Predictions of a model fitted to DFT for real and hypothetical materials (not simulated directly).

Task: estimate the ML-HSE06 hybrid DFT result for S on P's site in In2AsP in P-4m2 (remark: further charges may be stable).
Answer: (+/0) thermodynamic transition level above the valence band edge 0.89 eV

Task: estimate the ML-DD-RSH-CAM result for the point defect H_i in orthorhombic InVO4 in Cmcm (remark: further charges may be stable).
Answer: (+/0) thermodynamic transition level above the valence band edge 3.13 eV

Q: What does ML-DD-RSH-CAM give for As on S's site in SiS2 in Ibam (remark: further charges may be stable)?
A: The (+/0) thermodynamic transition level above the valence band edge is 1.14 eV.

Task: estimate the ML-HSE06 hybrid DFT result for Al on Mg's site in Mg2ZnP2 in P3m1 (remark: further charges may be stable).
Answer: (+/0) thermodynamic transition level above the valence band edge 1.65 eV